compound, space group, method, result
LiY6Al3Se14(0001) surface, #143, ML-r2SCAN+rVV10, surface energy 0.7 J/m2
Eu2SnO5, Pnnm, "ML-HSE06, on the structure from r2SCAN+U", ion-clamped dielectric constant 3.8